Na2Ti3O7-type lithium trititanate, (101)-oriented surface by ML-r²SCAN → ionization potential 6.82 eV